At the ML-r2SCAN meta-GGA level, a-SiO2/ScO_x/a-HfO2 (10.9×10¹⁴ Sc atoms/cm² in the interlayer) (remark: a learned potential made the glass; this method failed a lab check; the HfO2 is largely crystalline) shows a Vth change of -0.118 V.

At the ML-r2SCAN meta-GGA level, amorphous SiO2/HfO2 with a mixed-oxide dipole layer (75% Nb, 25% Sn) (remark: a learned potential made the glass; this method failed a lab check; the HfO2 is largely crystalline) shows a Vth change of -0.217 V.

According to ML-r2SCAN meta-GGA, amorphous SiO2/HfO2 with a mixed-oxide dipole layer (75% V, 25% Dy) (remark: a learned potential made the glass; this method failed a lab check; the HfO2 is largely crystalline) has a Vth change of -0.215 V.

According to ML-r2SCAN meta-GGA, amorphous SiO2/HfO2 with a mixed-oxide dipole layer (75% Nb, 25% Pb) (remark: a learned potential made the glass; this method failed a lab check; the HfO2 is largely crystalline) has a Vth change of -0.364 V.

According to ML-r2SCAN meta-GGA, amorphous SiO2/HfO2 with a mixed-oxide dipole layer (50% P, 50% Yb) (remark: a learned potential made the glass; this method failed a lab check; the HfO2 is largely crystalline) has a Vth change of -0.230 V.

At the ML-r2SCAN meta-GGA level, amorphous SiO2/HfO2 with an oxide layer of 75% Mg and 25% P (remark: a learned potential made the glass; this method failed a lab check; the HfO2 is largely crystalline) shows a Vth change of -0.314 V.

According to ML-r2SCAN meta-GGA, amorphous SiO2/HfO2 with a mixed-oxide dipole layer (75% B, 25% Gd) (remark: a learned potential made the glass; this method failed a lab check; the HfO2 is largely crystalline) has a Vth change of -0.263 V.

According to ML-r2SCAN meta-GGA, amorphous SiO2/HfO2 with a mixed-oxide dipole layer (50% C, 50% V) (remark: a learned potential made the glass; this method failed a lab check; the HfO2 is largely crystalline) has a Vth change of -0.357 V.

At the ML-r2SCAN meta-GGA level, amorphous SiO2/HfO2 with an oxide layer of 75% Gd and 25% Tc (remark: a learned potential made the glass; this method failed a lab check; the HfO2 is largely crystalline) shows a Vth change of -0.374 V.

According to ML-r2SCAN meta-GGA, CoO_x-inserted amorphous SiO2/HfO2 (remark: a learned potential made the glass; this method failed a lab check; the HfO2 is largely crystalline) has a Vth change of -0.183 V.

According to ML-r2SCAN meta-GGA, amorphous SiO2/HfO2 with a mixed-oxide dipole layer (75% Ba, 25% Ho) (remark: a learned potential made the glass; this method failed a lab check; the HfO2 is largely crystalline) has a Vth change of -1.149 V.

At the ML-r2SCAN meta-GGA level, amorphous SiO2/HfO2 with an oxide layer of 75% Zr and 25% Ag (remark: a learned potential made the glass; this method failed a lab check; the HfO2 is largely crystalline) shows a Vth change of -0.425 V.

At the ML-r2SCAN meta-GGA level, amorphous SiO2/HfO2 with a mixed-oxide dipole layer (75% Te, 25% Sn) (remark: a learned potential made the glass; this method failed a lab check; the HfO2 is largely crystalline) shows a Vth change of -0.653 V.

According to ML-r2SCAN meta-GGA, amorphous SiO2/HfO2 with a mixed-oxide dipole layer (50% Ho, 50% Sc) (remark: a learned potential made the glass; this method failed a lab check; the HfO2 is largely crystalline) has a Vth change of -0.247 V.

At the ML-r2SCAN meta-GGA level, amorphous SiO2/HfO2 with an oxide layer of 50% Ba and 50% Zr, at 10.9×10¹⁴ cations/cm² (remark: a learned potential made the glass; this method failed a lab check; the HfO2 is largely crystalline) shows a Vth change of -0.860 V.

According to ML-r2SCAN meta-GGA, amorphous SiO2/HfO2 with a mixed-oxide dipole layer (75% Gd, 25% Sc) (remark: a learned potential made the glass; this method failed a lab check; the HfO2 is largely crystalline) has a Vth change of -0.380 V.

According to ML-r2SCAN meta-GGA, amorphous SiO2/HfO2 with a mixed-oxide dipole layer (75% Ag, 25% Be) (remark: a learned potential made the glass; this method failed a lab check; the HfO2 is largely crystalline) has a Vth change of -0.816 V.

According to ML-r2SCAN meta-GGA, amorphous SiO2/HfO2 with a mixed-oxide dipole layer (75% Tm, 25% Sn) (remark: a learned potential made the glass; this method failed a lab check; the HfO2 is largely crystalline) has a Vth change of -0.212 V.

At the ML-r2SCAN meta-GGA level, amorphous SiO2/HfO2 with a mixed-oxide dipole layer (75% Sm, 25% Mg) (remark: a learned potential made the glass; this method failed a lab check; the HfO2 is largely crystalline) shows a Vth change of -0.477 V.

According to ML-r2SCAN meta-GGA, an amorphous SiO2/HfO2 stack with an oxide layer whose cations are 50% aluminum and 50% ytterbium at a combined areal density of 3.6×10¹⁴ cm⁻² (remark: a learned potential made the glass; this method failed a lab check; the HfO2 is largely crystalline) has a Vth change of -0.084 V.

At the ML-r2SCAN meta-GGA level, amorphous SiO2/HfO2 with a mixed-oxide dipole layer (75% Sr, 25% Al) (remark: a learned potential made the glass; this method failed a lab check; the HfO2 is largely crystalline) shows a Vth change of -0.889 V.

At the ML-r2SCAN meta-GGA level, a-SiO2/WO_x/a-HfO2 (10.9×10¹⁴ W atoms/cm² in the interlayer) (remark: a learned potential made the glass; this method failed a lab check; the HfO2 is largely crystalline) shows a Vth change of -0.222 V.

According to ML-r2SCAN meta-GGA, amorphous SiO2/HfO2 with an oxide layer of 75% Ca and 25% Dy (remark: a learned potential made the glass; this method failed a lab check; the HfO2 is largely crystalline) has a Vth change of -0.770 V.

At the ML-r2SCAN meta-GGA level, amorphous SiO2/HfO2 with a mixed-oxide dipole layer (75% Sc, 25% Ac) (remark: a learned potential made the glass; this method failed a lab check; the HfO2 is largely crystalline) shows a Vth change of -0.286 V.

According to ML-r2SCAN meta-GGA, amorphous SiO2/HfO2 with a mixed-oxide dipole layer (75% Sm, 25% Y) (remark: a learned potential made the glass; this method failed a lab check; the HfO2 is largely crystalline) has a Vth change of -0.477 V.

According to ML-r2SCAN meta-GGA, amorphous SiO2/HfO2 with an oxide layer of Be, at 3.6×10¹⁴ cations/cm² (remark: a learned potential made the glass; this method failed a lab check; the HfO2 is largely crystalline) has a Vth change of 0.054 V.

According to ML-r2SCAN meta-GGA, amorphous SiO2/HfO2 with a mixed-oxide dipole layer (75% Na, 25% Ag) (remark: a learned potential made the glass; this method failed a lab check; the HfO2 is largely crystalline) has a Vth change of -1.539 V.

According to ML-r2SCAN meta-GGA, amorphous SiO2/HfO2 with a mixed-oxide dipole layer (75% Al, 25% Cs) (remark: a learned potential made the glass; this method failed a lab check; the HfO2 is largely crystalline) has a Vth change of -0.529 V.

At the ML-r2SCAN meta-GGA level, amorphous SiO2/HfO2 with a mixed-oxide dipole layer (75% Ti, 25% In) (remark: a learned potential made the glass; this method failed a lab check; the HfO2 is largely crystalline) shows a Vth change of -0.088 V.

At the ML-r2SCAN meta-GGA level, amorphous SiO2/HfO2 with a mixed-oxide dipole layer (75% U, 25% Zr) (remark: a learned potential made the glass; this method failed a lab check; the HfO2 is largely crystalline) shows a Vth change of -0.202 V.

According to ML-r2SCAN meta-GGA, amorphous SiO2/HfO2 with an oxide layer of 75% Sc and 25% Sn (remark: a learned potential made the glass; this method failed a lab check; the HfO2 is largely crystalline) has a Vth change of -0.148 V.

At the ML-r2SCAN meta-GGA level, amorphous SiO2/HfO2 with a mixed-oxide dipole layer (50% Dy, 50% Y) (remark: a learned potential made the glass; this method failed a lab check; the HfO2 is largely crystalline) shows a Vth change of -0.390 V.